Surrogate-model predictions for possibly hypothetical materials (not calculations)

Within ML-r2SCAN+rVV10, a-As13Te71P16 (remark: a learned potential made the glass) is found to have a gravimetric density of 5.27 g/cm³.

amorphous Ge31Sb24Si45 was studied in ML-r2SCAN+rVV10 (remark: a learned potential made the glass), where its E_form equals 0.21 eV atom⁻¹.

trigonal Ga4Hf4Zn4MgCa in P-3m1 was studied in ML-r2SCAN, where its electron-phonon resistivity at 300 K equals 35.2 μΩ·cm.

Within ML-r2SCAN with HSE06 band edges, barium-site lanthanum in orthorhombic BaSbO2Cl in Cmcm (in the growth that favours it most) (remark: further charges may be stable) is found to have an energy of defect formation with the Fermi level at the gap centre of 0.41 eV.

Hf2Zr5Fe5Bi3Sb5 in R3 was studied in ML-r2SCAN, where its incompressibility equals 111 GPa.

Within ML-r2SCAN, trigonal Mo12Zn7Rb2O32 in P-3m1 is found to have an incompressibility of 151 GPa.

Within ML-r2SCAN, NiGe3Pd16 in P-1 is found to have a ΔE_f of -0.24 eV atom⁻¹.

Within ML-r2SCAN+rVV10 with HSE06 band edges, InSb (110) covered by c-BN (100) is found to have a VBO (BN relative to InSb) of -2.10 eV.

Within ML-r2SCAN with HSE06 band edges, mercury-site vanadium in monoclinic HgCuO2 in P21/c (in the growth that favours it most) (remark: further charges may be stable) is found to have an energy of defect formation with the Fermi level at the gap centre of 2.46 eV.

Within ML-r2SCAN+rVV10, orthorhombic BiLiS2 in Cmme is found to have a κ_L (avg., isotopically pure, 300 K, r2SCAN-BTE) of 1.84 W m-1 K-1.

Within ML-r2SCAN with HSE06's shift, a-Si0.56Mg0.28B0.16O1.451N0.126 (remark: a learned potential made the glass; this method failed a lab check) is found to have a predicted E_Tauc of 6.15 eV.

Within ML-r2SCAN+rVV10, the Ni (001)/W2B (101) (CuAl2 type) interface (remark: this method failed a lab check) is found to have an interface separation energy of 5.21 J m-2.

One aluminum and one tellurium atom with their lattice sites swapped in hexagonal aluminium monotelluride in P63/mmc (charge: 0) was studied in ML-r2SCAN+rVV10, where its site-exchange energy for two neighboring atoms equals 3.76 eV.

the (110) monoclinic AlNi4Cd2LiO8 surface in P2/m was studied in ML-r2SCAN+U, where its IP equals 4.86 eV.

Within ML-r2SCAN+rVV10 with HSE06 band edges, Cu (111) on CuInTe2 (110) (remark: this method failed a lab check) is found to have an electron injection barrier of 0.21 eV.

a-C50H36Si14 (density 1.772 g/cm³) was studied in ML-r2SCAN+rVV10 (remark: a learned potential made the glass), where its E_form equals 0.20 eV atom⁻¹.

Within ML-HSE06, monoclinic CsHS3 in P21 is found to have a predicted energy gap of 2.90 eV.

BaI2 in P63/mmc was studied in ML-r2SCAN+D4, where its incompressibility equals 14.7 GPa.

Within ML-r2SCAN, triclinic Ba5Sr7Si8O28 in P1 is found to have an ε_s of 12.5.

a-Ge40Ga12Sb7Te41 was studied in ML-r2SCAN+D3 (remark: a learned potential made the glass), where its E_form equals -0.02 eV atom⁻¹.

tetragonal SnCuCaLiS4 in I-4 was studied in ML-r2SCAN, where its high-frequency dielectric constant equals 5.85.

Within ML-r2SCAN+rVV10, 1L GaTe in contact with ZrSiTe is found to have a work of adhesion W_adh for rigid separation of 0.24 J m-2.

Within ML-r2SCAN on a learned potential's paths, strontium vacancy hopping in triclinic strontium aluminum tantalate in P-1 (ion charge: 2, path: the easiest) is found to have a migration energy of 3.81 eV.

Within ML-HSE06+SOC, the junction between ZnCdSe (Zn fraction 0.375) and InAlP (In fraction 0.625), strained to InP (001) (remark: this method failed a lab check) is found to have a CBO (In0.625Al0.375P relative to Zn0.375Cd0.625Se) of 0.68 eV.

AgNbO3/BaSnO3 on PbZrO3(001) was studied in an ML model of a dielectric-dependent hybrid+SOC (remark: this method failed a lab check), where its CBO (BaSnO3 relative to AgNbO3) equals -0.26 eV.

Within ML-r2SCAN, orthorhombic IrMg2La in Cmcm is found to have a ΔE_f of -0.49 eV atom⁻¹.

triclinic WRhCr3NbO12 in P1 was studied in ML-HSE06, where its predicted energy gap equals 1.43 eV.

tetragonal Al2MgGe7As6P4 in I-42m was studied in ML-r2SCAN, where its hole eff. mass equals 0.44 m₀.

Within ML-r2SCAN, a neutral missing germanium atom in tetragonal MnPt5Ge in P4/mmm (Ge-rich) is found to have a ΔE_f of 2.90 eV.

Within ML-r2SCAN+rVV10, rhombohedral lead monofluoride in R-3m is found to have a predicted energy gap of 0.00 eV.

Within ML-r2SCAN, hexagonal LaCsO2 in P63/mmc (at 300 K) is found to have a lattice contribution to thermal conductivity in the isotopically pure limit of 4.0 W m-1 K-1.

Within ML-r2SCAN with HSE06 band edges, mercury-site cobalt in orthorhombic BeHgS2 in Pna21 (remark: further charges may be stable) is found to have a (1+/0) defect level above the top of the valence band of 0.19 eV.